- amorphous Ge27Se46Te27: ML-r²SCAN+D3 (remark: a learned potential made the glass) estimated gap without tail states 1.34 eV
- Si0.7La0.22Mg0.08O1.81 glass: ML-r²SCAN (remark: a learned potential made the glass) estimated gap with tail states 4.48 eV
- amorphous Sb44Mg30Ti26 oxide: ML-HSE06 (remark: a learned potential made the glass) estimated gap with tail states 4.06 eV
- Ge27Sb15Si12Te46 glass: ML-r²SCAN+D3 (remark: a learned potential made the glass) estimated gap without tail states 1.03 eV
- Sb26Te74 glass: ML-r²SCAN+D3 (remark: a learned potential made the glass) estimated gap without tail states 0.85 eV
- amorphous As24Si18S58: ML-r²SCAN+D3 (remark: a learned potential made the glass) estimated gap without tail states 2.43 eV
- S88Se10Si2 glass: ML-r²SCAN+D3 (remark: a learned potential made the glass) estimated gap without tail states 2.45 eV
- Si0.45La0.41Al0.14O1.725 glass: ML-r²SCAN (remark: a learned potential made the glass) estimated gap with tail states 4.51 eV
- La0.49Si0.49Y0.02O1.745 glass: ML-r²SCAN (remark: a learned potential made the glass) estimated gap with tail states 4.54 eV
- MgTaOxNy glass (Mg:Ta = 57:43, O:N = 92:8): ML-r²SCAN (remark: a learned potential made the glass) estimated gap with tail states 3.45 eV
- Al0.56Si0.33Ta0.11O1.775 glass: ML-HSE06 (remark: a learned potential made the glass) estimated gap with tail states 5.24 eV
- SiAlScLaOxNy glass (Si:Al:Sc:La = 47:33:13:7, O:N = 75:25): ML-r²SCAN (remark: a learned potential made the glass) estimated gap with tail states 3.26 eV
- As28Ge34S23Te15 glass: ML-r²SCAN+D3 (remark: a learned potential made the glass) estimated gap without tail states 1.26 eV
- amorphous As16Ga15Se69: ML-r²SCAN+D3 (remark: a learned potential made the glass) estimated gap without tail states 1.44 eV
- amorphous Al53La34Se13 oxide: ML-HSE06 (remark: a learned potential made the glass) estimated gap with tail states 5.06 eV
- amorphous As58Al42 oxynitride with 19% N: ML-r²SCAN (remark: a learned potential made the glass) estimated gap with tail states 2.87 eV